Properties predicted by machine learning (not calculations):

According to an ML model of a learned potential, amorphous Ge0.18Si0.16As0.04Se0.28S0.34 has a mass density ρm of 2.97 g/cc.
According to an ML model of a learned potential, amorphous Si52Sr41La7 oxide has a mass density ρm of 3.64 g/cc.
According to an ML model of a learned potential, amorphous Al0.54Si0.28Y0.18O1.64 has a mass density ρm of 3.17 g/cc.
At the ML model of a learned potential level, amorphous aluminum silicon tantalum oxynitride (Si/(Al+Si+Ta) = 0.3, Ta/(Al+Si+Ta) = 0.28, N/(N+O) = 0.07) shows a mass density ρm of 4.15 g/cc.